Estimates, from a fitted model

For each compound: ML-estimated Debye temperature [K]; ML-estimated room-temperature thermal conductivity [W m⁻¹ K⁻¹]; ML-estimated modulus of rigidity [gigapascals]; ML-estimated enthalpy of formation [eV per atom]
PrCo2PSi 410, 12.9, 77, -0.9
ordered Li0.75Na0.25O3Ru (Im-3, cubic) 548, 5.4, 76, -1.4
CeGe12Os4 340, 2.85, 77, -0.25
La2.6Ce0.4Ni1.89Sn7 (Cmmm, orthorhombic) 243, 13.2, 36.4, -0.68
Cu0.975Pb0.025 330, 185, 47.1, 0.00
BrO 139, 2.15, 5.8, -0.07
Be3V 935, 62, 129, -0.16
BaPd2Pb 155, 19.5, 18.5, -0.58
TbInB4 540, 37.0, 107, -0.47
Ba0.534Eu0.356Ir4P12 386, 7.2, 82, -0.73
Ni17Te15 251, 17.1, 33.6, -0.27
NdBa2Ga2 166, 2.64, 14.7, -0.44
Rb3Mo2BrO7 205, 1.20, 11.1, -2.1
LaSmSeSO 267, 2.30, 38.9, -3.0
Ta3Pb 185, 10.5, 46.5, 0.02
Na2GaPt 212, 36.5, 17.3, -0.39
GdNiPO 313, 6.4, 52, -2.1
ZrP1.62Be0.38 472, 13.3, 75, -1.2
Ca2MnCo2As2O2 296, 3.97, 48.1, -1.5
CaCr2P2 385, 19.7, 48.9, -0.78
ErIn2Ni 259, 22.3, 43.9, -0.52
Li2InAg0.97Au0.03 238, 83, 20.3, -0.30
Ta0.25V0.75 302, 16.6, 45.5, -0.08
SrSn2 210, 2.18, 21.3, -0.53